Surrogate-model predictions

With ML-r2SCAN+rVV10, we obtain for sodium(110) in contact with Mo-ended rhombohedral MoB2-type molybdenum diboride (0001) (remark: this method has passed no lab check, and failed one on pairs that react) an interfacial work of separation of 1.4 J/m^2.

Calculations on I4/mmm NbPd$_{3}$(101)/P$\bar{3}$m1 SrZn$_{2}$P$_{2}$(0001) with ML-r2SCAN+rVV10 (remark: this method failed a lab check: work of separation) yield an interfacial work of separation of 3 J/m^2.

With ML-r2SCAN+rVV10, we obtain for Cmcm tantalum monoboride (001)/Pmn2$_{1}$ tungsten ditelluride (001) an interfacial work of separation of 1.3 J/m^2.

Calculations on Al(001) on Mo2C(111) (ζ-Fe2N structure) with ML-r2SCAN+rVV10 (remark: this method has passed no lab check, and failed one on pairs that react) yield an interfacial work of separation of 3.5 J/m^2.

Calculations on C2/m Nb$_{2}$Se(001)/I4/mmm TiGa$_{3}$(001) with ML-r2SCAN+rVV10 yield an interfacial work of separation of 1.9 J/m^2.

With ML-r2SCAN+rVV10, we obtain for P6$_{3}$/mmc Ta$_{2}$GaC(0001)/Pm$\bar{3}$m scandium fluoride (110) (remark: this method failed a lab check: work of separation) an interfacial work of separation of 1 J/m^2.

With ML-r2SCAN+rVV10, we obtain for P6$_{3}$/mmc zinc(0001)/P6$_{3}$/mcm Zr$_{5}$Si$_{3}$(10$\bar{1}$0) an interfacial work of separation of 2.9 J/m^2.

With ML-r2SCAN+rVV10, we obtain for P4/mbm V$_{3}$B$_{2}$(201)/Fm$\bar{3}$m rhodium(100) an interfacial work of separation of 5.9 J/m^2.

With ML-r2SCAN+rVV10, we obtain for P6$_{3}$/mmc MgMoN$_{2}$(0001)/Immm CsS(011) an interfacial work of separation of 1.1 J/m^2.

Calculations on I4/mcm dimolybdenum boride (101)/R$\bar{3}$c lanthanum aluminate (11$\bar{2}$0) with ML-r2SCAN+rVV10 (remark: this method failed a lab check: work of separation) yield an interfacial work of separation of 2.2 J/m^2.

Calculations on I4/mcm copper dialuminide (211)/P$\bar{3}$m1 zirconium diselenide (0001) with ML-r2SCAN+rVV10 (remark: this method failed a lab check: work of separation) yield an interfacial work of separation of 0.7 J/m^2.

With ML-r2SCAN+rVV10, we obtain for P6/mmm scandium diboride (0001)/P$\bar{6}$2m CaAgAs(10$\bar{1}$0) (remark: this method failed a lab check: work of separation) an interfacial work of separation of 2.8 J/m^2.

Calculations on Fm$\bar{3}$m yttrium monoselenide (100)/Fm$\bar{3}$m gold(110) with ML-r2SCAN+rVV10 yield an interfacial work of separation of 2 J/m^2.

Calculations on Pm$\bar{3}$n Mo$_{3}$Ge(100)/P$\bar{4}$3m copper tantalum selenide (100) with ML-r2SCAN+rVV10 (remark: this method failed a lab check: work of separation) yield an interfacial work of separation of 1.7 J/m^2.

With ML-r2SCAN+rVV10, we obtain for P4/mbm Nb$_{3}$B$_{2}$(100)/I4/mmm tungsten disilicide (001) an interfacial work of separation of 4.7 J/m^2.

Calculations on P6/mmm hafnium diboride (10$\bar{1}$1)/P$\bar{4}$m2 CdZnTe$_{2}$(112) [zincblende (110)] with ML-r2SCAN+rVV10 (remark: this method failed a lab check: work of separation) yield an interfacial work of separation of 1.3 J/m^2.

With ML-r2SCAN+rVV10, we obtain for Cmcm Pd3S(001) on R-3m NaInSe2(01-12) (remark: this method failed a lab check: work of separation) an interfacial work of separation of 1 J/m^2.

Calculations on P6/mmm ytterbium disilicide (10$\bar{1}$1)/Pnma lanthanum gallate (001) with ML-r2SCAN+rVV10 (remark: this method failed a lab check: work of separation) yield an interfacial work of separation of 1.7 J/m^2.

Calculations on I4mm BST50(100) [perovskite (110)]/I$\bar{4}$2d zinc germanium phosphide (110) with ML-r2SCAN+rVV10 yield an interfacial work of separation of 1 J/m^2.

With ML-r2SCAN+rVV10, we obtain for Pn$\bar{3}$m cuprous oxide (110)/R$\bar{3}$c indium fluoride (01$\bar{1}$2) an interfacial work of separation of 0.7 J/m^2.

Calculations on Cmme Pb$_{2}$OClF(010)/Fd$\bar{3}$m germanium(100) with ML-r2SCAN+rVV10 yield an interfacial work of separation of 0.7 J/m^2.

Calculations on Cmcm NaAlF4(010) on I-42d CaGeN2(110) with ML-r2SCAN+rVV10 yield an interfacial work of separation of 0.7 J/m^2.

Calculations on Pnnm Ti2Se(010) on P63/mmc AuSn(10-10) with ML-r2SCAN+rVV10 yield an interfacial work of separation of 2.2 J/m^2.

Calculations on P6$_{3}$/mmc osmium(0001)/Fm$\bar{3}$m barium magnesium tungstate (111) with ML-r2SCAN+rVV10 (remark: this method failed a lab check: work of separation) yield an interfacial work of separation of 1.5 J/m^2.